# Output of a DFT surrogate (not first-principles results)

amorphous Fe43P28B29
functional: ML-DFT-r2SCAN
remark: a learned potential made the glass
per-atom formation energy: -0.01 eV per atom

PtSb in contact with Si (100), with Li segregated at the interface
functional: ML-r²SCAN with HSE06 band edges
remark: this method failed a lab check
electron injection barrier: 0.61 eV

NaNb0.5Sb0.5O3/La0.5Bi0.5InO3 heterojunction on PrScO3(001)
functional: an ML model of a dielectric-dependent hybrid with spin–orbit coupling
remark: this method failed a lab check
Ev(NaNb0.5Sb0.5O3) - Ev(La0.5Bi0.5InO3): -0.94 eV

largely disordered Zn3Mo on amorphous HfO2
functional: ML-DFT-r2SCAN
remark: a learned potential made the glass; this method failed a lab check
effective work function (EWF): 3.94 eV

Be2Al5P5Te2 (Imm2, No. 44)
functional: an ML model of a calculation of effective masses (r²SCAN on HSE06's structure, without spin-orbit coupling)
avg. mh*: 0.51 m_e

Fe in contact with F-terminated diamond (110)
functional: ML-r²SCAN with HSE06 band edges
remark: this method failed a lab check
electron injection barrier: 1.08 eV

SrCaSn3 (I-43m, No. 217)
functional: ML-DFT-r2SCAN
E_f: -0.55 eV per atom

SrEuO2 (R-3m, No. 166)
functional: ML-DFT-r2SCAN
predicted band gap: 0.00 eV